Rough figures, taken from calculations and perturbed at random

At the approximate HSE06 level, Mg on Si's site next to P on C's site in 4H-SiC shows a transition level above valence band (0/-1) of 0.68 eV.
According to approximate HSE06, a germanium atom occupying a silicon site next to silicon substituting for nitrogen in beta-Si3N4 [P63/m] (remark: Ge_Si–Si_N(+1) can rearrange into a lower defect; the host may rearrange around Ge_Si–Si_N(+1); Ge_Si–Si_N can rearrange into a lower defect) has a binding energy (positive if they attract) (Ge_Si(0) + Si_N(+1) → Ge_Si–Si_N(+1)) of 0.65 eV.
At the approximate HSE06 level, the nearest-neighbour configuration of C on the O sublattice and C occupying one O site in ferroelectric orthorhombic HfO2 (remark: a level of C_O–C_O may be missing) shows a pair binding energy (C_O(+1) + C_O(+1) → C_O–C_O(+2)) of 6.4 eV.
At the approximate HSE06 level, the first-neighbour pair formed by Mn occupying one Ga site and Zn on the Ga sublattice in hexagonal GaN shows an energy released by the reaction Mn_Ga(-1) + Zn_Ga(-1) → Mn_Ga–Zn_Ga(-2) of -0.47 eV.
According to approximate HSE06, N on P's site next to a vacancy of Ga in zinc-blende GaP [F-43m] (remark: N_P–v_Ga can rearrange into a lower defect) has a ε(0/-1) above the valence band maximum of 0.03 eV.
According to approximate HSE06, the N_O-Li_i complex in β-Ga2O3 [C2/m] has an energy of the +1/0 transition above the valence band top of 1.89 eV.